Surrogate-model predictions

{"compound": "rutile SnO2", "system": "lithium at a tin site paired with a cobalt interstitial", "method": "ML-HSE06", "remark": "shallow levels aren't counted", "+1/0 level, VBM-referenced [eV]": 1.21}
{"compound": "SiC", "system": "Hf substituting C and migrating via a C vacancy in charge state -1, 3C", "method": "surrogate r2SCAN", "hopping barrier for long-range diffusion [eV]": 4.83}
{"compound": "monoclinic HfO2", "system": "Na_i defect immediately neighbouring the S_O substitutional defect", "method": "ML-HSE06", "binding energy (attraction positive) for S_O(0) + Na_i(+1) → S_O–Na_i(+1) [eV]": 0.14}
{"compound": "Hf0.5Zr0.5O2 in hafnia's polar orthorhombic form, with Hf and Zr in alternate (001) planes", "system": "F_O-In_Zr complex", "method": "ML-HSE06", "binding energy, neutral complex from neutral partners [eV]": 5.02}
{"compound": "Al2O3", "system": "mobile interstitial Sn in the +2 charge state, θ-phase", "method": "surrogate r2SCAN", "activation energy for migration [eV]": 1.17}
{"compound": "zinc-blende GaAs", "system": "F at a site normally held by As paired with Te occupying one As site at nearest-neighbour distance", "method": "ML-predicted HSE06", "binding energy (positive if they attract) (F_As(0) + Te_As(+1) → F_As–Te_As(+1)) [eV]": 0.59}
{"compound": "bixbyite Sc2O3", "system": "nearest-neighbor pair of tin in place of one scandium atom and boron replacing a scandium atom", "method": "surrogate HSE06", "binding energy (positive if they attract) (Fermi level at mid-gap) [eV]": 0.32}
{"compound": "cubic In2O3", "system": "nearest-neighbor pair of interstitial chromium and an As_In substitution", "method": "ML-HSE06", "remark": "shallow levels aren't counted", "position of the +1/0 level above the VBM [eV]": 2.54}
{"compound": "rhombohedral perovskite LaAlO3", "system": "Mg substituting for La paired with substitutional Si on the Al sublattice", "method": "ML-HSE06", "binding energy at E_F = mid-gap [eV]": 0.23}
{"compound": "β-Ga2O3", "system": "nearest-neighbour configuration of W substituting for Ga and C substituting for O", "method": "surrogate HSE06", "remark": "shallow levels aren't counted", "transition level above valence band (0/-1) [eV]": 3.72}
{"compound": "monoclinic ZrO2", "system": "Mo replacing a Zr atom paired with Sn on the Zr site", "method": "estimated HSE06", "binding energy (positive if they attract) (Mo_Zr(-1) + Sn_Zr(-2) → Mo_Zr–Sn_Zr(-3)) [eV]": -0.27}
{"compound": "bixbyite Y2O3", "system": "Si(O) diffusing via V(O) carrying total charge 0", "method": "estimated HSE06", "migration barrier [eV]": 2.34}
{"compound": "Si2N2O", "space_group": "Cmc21", "system": "Hf in interstitial configuration carrying total charge 0, orthorhombic", "method": "ML-predicted r2SCAN", "migration enthalpy [eV]": 1.05}
{"compound": "zinc-blende ZnS", "system": "Cl_S-Co_i pair", "method": "ML-HSE06", "pair binding energy at total charge 0 [eV]": 0.75}
{"compound": "zinc-blende GaSb", "system": "Si on the Sb site next to Sr replacing a Ga atom", "method": "ML-HSE06", "binding energy in the neutral charge state [eV]": 0.17}
{"compound": "TaC", "space_group": "Fm-3m", "system": "Li_C + V_C complex, rock-salt", "method": "estimated r2SCAN", "migration barrier [eV]": 4.89}
{"compound": "silicon", "system": "In_Si substitutional defect directly beside Lu at a site normally held by Si", "method": "ML-predicted HSE06", "binding energy (positive if they attract) (In_Si(-1) + Lu_Si(+1) → In_Si–Lu_Si(0)) [eV]": 1.24}
{"compound": "GeO2", "system": "S interstitial with charge +2, rutile", "method": "ML-predicted r2SCAN", "diffusion barrier [eV]": 1.56}
{"compound": "2H-MoS2", "space_group": "P63/mmc", "system": "nearest-neighbor pair of a Ta_Mo substitution and a Mg atom occupying a Mo site", "method": "ML-predicted HSE06", "remark": "shallow levels aren't counted", "depth of the 0/-1 level below the CBM [eV]": 1.3}
{"compound": "hafnon (HfSiO4)", "system": "Zr at a site normally held by Si directly beside a single Si interstitial", "method": "surrogate HSE06", "binding energy (positive if they attract) (Zr_Si(0) + Si_i(-2) → Zr_Si–Si_i(-2)) [eV]": 1.04}
{"compound": "GaP", "space_group": "F-43m", "system": "+1 state of Ru in interstitial configuration, zinc-blende", "method": "estimated r2SCAN", "migration energy [eV]": 0.82}
{"compound": "cubic BN", "system": "complex of S substituting for N and a single W atom replacing B at nearest-neighbour separation", "method": "ML-HSE06", "binding energy (positive if they attract) (S_N(+1) + W_B(+3) → S_N–W_B(+4)) [eV]": -2.38}
{"compound": "rutile TiO2", "system": "Ba on the Ti sublattice next to an extra Mn atom between lattice sites", "method": "ML-predicted HSE06", "neutral binding energy [eV]": 3.6}
{"compound": "tetragonal SrTiO3", "space_group": "I4/mcm", "system": "single Al atom replacing Sr with N at a site normally held by O as its nearest neighbour", "method": "ML-HSE06", "equilibrium binding energy at the conduction band's bottom [eV]": 0.12}
{"compound": "zinc-blende AlAs", "system": "0 state of He on interstitial sites", "method": "surrogate r2SCAN", "hopping barrier for long-range diffusion [eV]": 0.82}
{"compound": "crystalline InGaZnO4, with Ga and Zn ordered in rows", "system": "nearest-neighbour pair of a vacant O site and interstitial Co", "method": "ML-predicted HSE06", "pair binding energy for a Fermi level at mid-gap [eV]": -0.76}
{"compound": "zinc-blende BAs", "system": "0 state of Be_i", "method": "ML-r2SCAN", "long-range migration barrier [eV]": 1.02}
{"compound": "α-quartz SiO2", "system": "Cu_i defect next to a single Si vacancy", "method": "ML-HSE06", "remark": "shallow levels aren't counted", "+1/0 thermodynamic level below the CBM [eV]": 5.21}
{"compound": "wurtzite AlN", "system": "nearest-neighbour pair of a single Co interstitial and an extra Ni atom between lattice sites", "method": "ML-estimated HSE06", "complex binding energy, Co_i(0) + Ni_i(0) → Co_i–Ni_i(0) [eV]": 0.55}
{"compound": "diamond-cubic Ge", "space_group": "Fd-3m", "system": "O interstitial adjacent to substitutional Zn on the Ge site", "method": "ML-HSE06", "neutral binding energy [eV]": 0.21}
{"compound": "ZB InP", "system": "1NN complex of one Mg atom in place of a host In atom with the Na-on-In substitution", "method": "surrogate HSE06", "remark": "shallow levels aren't counted", "transition level above valence band (0/-1) [eV]": 0.15}
{"compound": "Si3N4", "system": "+2 state of the interstitial C atom, β-phase", "method": "ML-estimated r2SCAN", "diffusion barrier [eV]": 0.99}